A fitted model's guesses for materials that may not exist:

We ran ML-r2SCAN on a-SiO₂/a-HfO₂ (oxide layer: 50% Ba + 50% Tl) (remark: a learned potential made the glass; this method failed a lab check; the HfO2 is largely crystalline) and found that its threshold shift is -1.284 V.
We ran ML-r2SCAN on amorphous Sr67Ga25Mg8 oxide (remark: a learned potential made the glass) and found that its formation energy is -2.75 eV/atom.
We ran ML-r2SCAN on amorphous Si55Al31P14 oxide (remark: a learned potential made the glass) and found that its static dielectric constant is 4.51.
We ran ML-r2SCAN on indium phosphide (110) covered by NbSn₂ and found that its interface energy is 0.84 J/m².
When the orthorhombic V₃B₄(001)/tetragonal Ba₄Sb₂O(001) interface is calculated with ML-r2SCAN+rVV10 with HSE06 band edges (remark: this method failed a lab check), the electron barrier is -0.17 eV.
We ran ML-r2SCAN+rVV10 on a neutral oxygen vacancy (VO) in orthorhombic Zn₄RbO₅ (space group Immm) (O-rich) and found that its defect formation energy is 0.36 eV.
When the hexagonal tungsten carbide (10-10)/tetragonal Pd₄Se(001) interface is calculated with ML-r2SCAN+rVV10 (remark: this method failed a lab check), the work of separation is 4.08 J/m².
When a neutral lanthanum vacancy (VLa) in tetragonal YLaSi (space group I4/mmm) (La-rich) is calculated with ML-r2SCAN, the defect formation energy is 2.57 eV.
We ran ML-r2SCAN+rVV10 with HSE06 band edges on monolayer GeS on Zn(10-10) (remark: this method failed a lab check) and found that its electron barrier is 0.94 eV.
When a hydrogen interstitial (Hᵢ) in rhombohedral ZrMgN₂ (space group R-3m) is calculated with ML-DD-RSH-CAM (remark: further charges may be stable), the transition level above valence band (+1/0) is 2.17 eV.
We ran ML-HSE06 + SOC on GaAs0.4375Sb0.5625/AlAs0.8125P0.1875 on AlAs0.6875Sb0.3125(001) (remark: this method failed a lab check) and found that its hole barrier from the first layer into the second is 1.04 eV.
We ran ML-r2SCAN on Co3GeB2 (space group P6/mmm) and found that its bulk modulus is 242 GPa.
When Fd-3m NdMg2(111) on Pbcn CaNb2O6(100) is calculated with ML-r2SCAN+rVV10 with HSE06 band edges (remark: this method failed a lab check; 4f levels left out), the electron barrier is 0.61 eV.
We ran ML-r2SCAN with HSE06's shift on amorphous Ga₈Ge₂₂Se₂₆Te₄₄ (remark: a learned potential made the glass; this method failed a lab check) and found that its predicted Tauc gap is 0.79 eV.
We ran ML-r2SCAN+rVV10 on amorphous TiO₂-SiO₂-Lu₂O₃ (25.1 mol% SiO₂ and 4.7 mol% Lu₂O₃, balance TiO₂) (remark: a learned potential made the glass) and found that its formation energy is -3.25 eV/atom.
We ran ML-r2SCAN+rVV10 and HSE06 on monoclinic PdHgCd₃Cs₃Cl₁₃ (space group P2₁) and found that its static permittivity is 7.5.
When triclinic In₈Se₃Te₉ (space group P-1) is calculated with ML-HSE06+D3 (remark: without LO-TO splitting), the top optical phonon is 222 cm⁻¹.
When the rhombohedral iron borate (10-11)/cubic cadmium sulfide (110) heterojunction is calculated with ML-r2SCAN+rVV10 with HSE06 band edges, the valence offset (film less substrate) is -1.72 eV.
We ran ML-r2SCAN+rVV10 on amorphous Ge68Zr32 oxide (remark: a learned potential made the glass) and found that its Young's modulus is 72 GPa.
We ran ML-r2SCAN+rVV10 on the (111) surface of K2BiCuCl6 (space group Fm-3m) and found that its ionization potential is 4.81 eV.
When CrNiC (space group P21/m) is calculated with ML-r2SCAN, the resistivity at 300 K is 32.5 μΩ cm.
When the (0001) surface of Co2Zn (space group P-3m1) is calculated with ML-r2SCAN+rVV10, the work function is 4.56 eV.
We ran ML-HSE06 on a nickel dopant on a copper site (NiCu) in orthorhombic Cu₂BaSe₂ (space group Pnma) (remark: further charges may be stable) and found that its transition level above valence band (0/-1) is 1.36 eV.
When amorphous B₂O₃-HfO₂-Y₂O₃-ZrO₂ (24 mol% B₂O₃, 17.8 mol% ZrO₂ and 13 mol% Y₂O₃, balance HfO₂) is calculated with ML-r2SCAN (remark: a learned potential made the glass), the static dielectric constant is 14.4.